# Output of a DFT surrogate for known or invented materials (not calculations)

Fm$\bar{3}$m Li$_2$O(111)/Pnma LaInO$_3$(100) was studied in ML-r2SCAN+rVV10 with HSE06 band edges, where its VBO (film − the substrate) equals 0.85 eV. Na$_2$PaUO$_6$ in #2 was studied in ML-hybrid DFT (HSE06), where its heat of formation equals -3.10 eV per atom. Vac$_\text{O}$ migration in NaBeB$_3$O$_6$ in #20 (ion charge: -2, path: the easiest) was studied in ML-HSE06 on a learned potential's paths, where its activation barrier for hopping equals 0.79 eV. Within ML-hybrid DFT (HSE06), K$_2$SrPb$_3$BrF$_{16}$ in #2 is found to have a clamped-ion dielectric permittivity ε(∞) of 2.44. Within ML-DFT (r2SCAN), HfTaMn in Imma is found to have a heat of formation of -0.07 eV per atom. Ca$_2$Al$_3$In$_6$GeSb$_9$ in #2 was studied in ML-r2SCAN+rVV10, where its effective mass of electrons equals 0.178 m₀. Within ML-r2SCAN with hybrid band edges, a film of amorphous PrYO$_3$ on 4H-SiC (remark: a learned potential made the glass; this method failed a lab check; 4f levels left out) is found to have an electron barrier height of -0.14 eV. glassy Hf$_{21.3}$Si$_{5.9}$Ba$_{4.9}$Ti$_{2.8}$O$_{65}$ was studied in ML-r2SCAN+rVV10 (remark: a learned potential made the glass), where its modulus of elasticity equals 101 GPa. Within ML-DFT (r2SCAN), AgNi$_2$InF$_8$ in #82 is found to have a predicted band gap of 1.32 eV. Within ML-DFT (r2SCAN), crystalline Lu$_3$Ta/amorphous HfO$_2$, with 4.5 interfacial O atoms per nm² (remark: a learned potential made the glass) is found to have a work of separation with slabs frozen at the interface geometry of 4.19 J/m². glassy La$_{26.7}$Te$_{12}$O$_{55.8}$N$_{5.5}$ was studied in ML-DFT (r2SCAN) (remark: a learned potential made the glass), where its predicted band gap including tail states equals 2.78 eV. 1L-PtSe$_2$ contacted by In(101) was studied in ML-r2SCAN+rVV10, where its unrelaxed interfacial cleavage energy equals 0.56 J/m². Within ML-DFT (r2SCAN), platinum containing dissolved vanadium at 700 kelvin is found to have a ΔG$_{seg}$ (bulk → GB) of 0.01 eV. an I4/mmm TiGa$_3$(112)/R$\bar{3}$m RbLaSe$_2$(10$\bar{1}$4) stack was studied in ML-r2SCAN+rVV10 with HSE06 band edges (remark: this method failed a lab check), where its E$_c$ − E$_F$ at the interface equals 0.87 eV. CsCuF$_5$ in #71 was studied in ML-DFT (r2SCAN), where its m$_h$ equals 0.50 m₀. The (011) face of Pd$_9$Se$_4$ in #14 was studied in ML-DFT (r2SCAN), where its work function equals 5.03 eV. Within ML-QSGW, Rb2KTaS4 in Fddd is found to have a predicted band gap of 5.48 eV. Within ML-r2SCAN+rVV10 with HSE06 band edges, Bi vacancy in Tl4Bi2S5 in Pnma (in the growth that favours it most) (remark: further charges may be stable) is found to have a formation energy ΔE$_f$ with the Fermi level at the center of the bandgap of 0.81 eV. Within ML-DFT (r2SCAN), the (10-12) surface of BaCoSbH2 in P63/mmc is found to have a work function of 3.34 eV. Within ML-hybrid DFT (HSE06), VCo$_5$Cu$_6$ in #71 is found to have a predicted band gap of 0.00 eV. Within ML-r2SCAN+rVV10, glassy Si$_{14}$Hf$_{13.3}$Nb$_{3.9}$Ta$_{1.3}$O$_{67.5}$ (remark: a learned potential made the glass) is found to have a modulus of elasticity of 85 GPa. Within ML-r2SCAN with hybrid band edges, a film of amorphous Hf$_{0.6}$P$_{0.4}$O$_{2.2}$ on Si (remark: a learned potential made the glass; this method failed a lab check) is found to have an electron barrier height of 2.28 eV. TiAl$_3$ on Ga$_2$AsP(001) was studied in ML-r2SCAN with HSE06 band edges (remark: this method failed a lab check), where its E$_c$ − E$_F$ at the interface equals 0.85 eV. W2Tc2O13 in C2 was studied in ML-r2SCAN+U+rVV10, where its heat of formation equals -1.70 eV per atom. Within ML-DFT (r2SCAN), amorphous Zn oxynitride with 49% N (remark: a learned potential made the glass) is found to have a low-frequency dielectric constant of 14.1. InSi$_2$Sb in #4 was studied in ML-r2SCAN+rVV10, where its predicted band gap equals 0.31 eV. Within ML-r2SCAN+rVV10, two-layer CdSc$_2$S$_4$ (bulk space group 160) (remark: this method failed a lab check) is found to have a work of separation of 0.359 J/m². Sr$_2$Al$_2$O$_5$ in #62 was studied in ML-hybrid DFT (HSE06), where its predicted band gap equals 4.74 eV. Ag3PS3 in R3c was studied in ML-evGW0, where its predicted band gap equals 2.29 eV. SrPb$_2$BiAuS$_5$ in #8 was studied in ML-r2SCAN+rVV10, where its mean κ$_{lat}$ at room temperature with no phonon–isotope scattering (r2SCAN phonon BTE) equals 0.78 W m⁻¹ K⁻¹. Ta$_7$InB$_3$N$_4$ in #8 was studied in ML-DFT (r2SCAN), where its plasma frequency equals 3.58 eV. K$_2$Co(SO$_4$)$_2$ in #14 was studied in ML-hybrid DFT (HSE06), where its clamped-ion dielectric permittivity ε(∞) equals 2.35.